Calculated results with some random noise added

beta-carborundum, aluminum–boron defect pair (Al_{Si}–B_{C}) by approximate HSE06 hybrid DFT (remark: Al_Si(0) may not be converged) -> binding energy (positive if they attract) (between neutral defects) 1.22 eV
theta-aluminum(III) oxide, magnesium–silicon defect pair (Mg_{Al}–Si_{Al}) by approximate HSE06 hybrid DFT -> binding energy (positive if they attract) (Fermi level at mid-gap) 0.65 eV